Predictions of a model fitted to DFT for known or invented materials.

ML-r²SCAN+rVV10 predicts that Al(001) on TaB(111) (CrB structure) (remark: this method failed a lab check) has an interfacial work of separation of 3.3 J/m^2.
ML-r²SCAN+rVV10 with HSE06 band edges gives Pt(110) on top of Y2SiO5(20-1) (remark: this method failed a lab check) an n-type Schottky barrier height of 3.4 eV.
ML-r²SCAN+rVV10 predicts that Hf0.78Al0.22O0.95N0.63 glass (remark: a learned potential made the glass) has a ρ of 8.9 g cm⁻³.
ML-r²SCAN with HSE06 band edges gives Al_Y in orthorhombic YBO3 in Pnma, no. 62 (remark: further charges may be stable) a trap level E_t − E_v (+/0) of 1.0 eV.
ML-HSE06+SOC gives Zn0.3125Cd0.6875Se/Hg0.1875Zn0.125Cd0.25Mg0.4375S0.75Se0.25 on InP(001) (remark: this method failed a lab check) an E_c(second layer) - E_c(first layer) of 0.2 eV.
ML-r2SCAN predicts that the (221) face of tetragonal Co4PtGa8 in P4/mmm, no. 123 has a γ_surf of 1.3 J/m^2.
an ML model of the study of adsorption in HSE06 (starting from r²SCAN's structures) predicts that the (0001) face of rhombohedral Ta4SnO8 in R-3m, no. 166 has a HSE06 ΔE_ads(H) of -0.1 eV.
ML-r²SCAN with HSE06's shift gives amorphous Sc59Hf24Au17 oxide (remark: a learned potential made the glass; this method failed a lab check) an estimated Tauc gap energy E_T of 4.2 eV.
ML-r2SCAN gives tetragonal Sr2PdN2 in P4_2/mbc, no. 135 an incompressibility of 80 GPa.
ML-r2SCAN gives MgZr4N6 in Cmcm an average electron effective mass of 0.8 m₀.
ML-r2SCAN predicts that V_Pt[0] in monoclinic YHfPt2 in P2_1/m, no. 11 (under platinum-rich conditions) has an energy of formation of 3.0 eV.
ML-r2SCAN predicts that Bi_C in cubic diamond (C) (remark: further charges may be stable) has a trap level E_t − E_v (+/0) of 2.3 eV.
ML-r²SCAN+rVV10 gives a TaN(100) contact to monolayer MoS2 a rigid work of separation of 1.6 J/m^2.
ML-HSE06+SOC predicts that the In0.625Ga0.375P0.625Sb0.375/Ga0.125In0.875P heterojunction (substrate: GaAs(001)) (remark: this method failed a lab check) has an E_v(first layer) - E_v(second layer) of 0.9 eV.
ML-r2SCAN gives orthorhombic Zr5GaBi in Pnma, no. 62 a shear modulus of 46 GPa.
ML-HSE06 predicts that F_O in tetragonal ordered Hf0.5Ti0.5O2 in I4_1/a, no. 88 (remark: further charges may be stable) has a trap level E_t − E_v (+/0) of 3.8 eV.
ML-r2SCAN gives triclinic BaSrAs6O11 in P1, no. 1 a shear modulus of 16 GPa.
ML-r2SCAN gives the (102) surface of ZnGa2SiN4 in I-42m an IP of 5.6 eV.
ML-r2SCAN predicts that trigonal Y6Ni10Pt5Rh3 in P-3, no. 147 has a plasma frequency ω_p of 2.3 eV.
ML-r²SCAN with HSE06 band edges predicts that Ga_Si in monoclinic Ge23SiO48 in C2, no. 5 (at the chemical potential limit most favorable to the defect) (remark: further charges may be stable) has a formation energy with the Fermi level at midgap of 1.2 eV.
ML-r²SCAN+rVV10 gives a NiSi2(110) contact to monolayer GaTe a rigid work of separation of 0.3 J/m^2.
ML-r²SCAN+rVV10 predicts that the Tl(0001)–MnP-structured PdSi(011) interface (remark: this method failed a lab check) has an interfacial work of separation of 1.4 J/m^2.
ML-r²SCAN+rVV10 with HSE06 band edges predicts that WSi2(101) on top of ZnF2(110), lattice match 3 (remark: this method failed a lab check) has an n-type Schottky barrier height of 1.4 eV.
ML-r2SCAN gives Al2O3–SiO2 glass (68.1 mol% Al2O3, 31.9 mol% SiO2) (remark: a learned potential made the glass) a formation energy E_f of -3.1 eV atom⁻¹.